Formula; Space group; Case; Method; Remark; Result
Lu4Hf3O12; P-1; substitutional P on the O site, under the most favorable growth conditions for the defect; ML-r²SCAN with HSE06 band edges; further charges may be stable; defect formation energy E^f for a mid-gap Fermi level 3.13 eV
CoBiAsPSe4; P2/m; interstitial H; an ML model of the study of a defect (r²SCAN+rVV10, against HSE06's band edges); further charges may be stable; defect formation energy at mid-gap under the most favorable growth conditions 1.11 eV
VRuAs; F-43m; vacant Ru site, under the most favorable growth conditions for the defect; ML-r²SCAN with HSE06 band edges; further charges may be stable; defect formation energy E^f for a mid-gap Fermi level 1.71 eV
SnSe2; P63mc; interstitial Se, in the growth that favours it most; ML-r²SCAN+rVV10 with HSE06 band edges; further charges may be stable; defect formation energy E^f for a mid-gap Fermi level 1.05 eV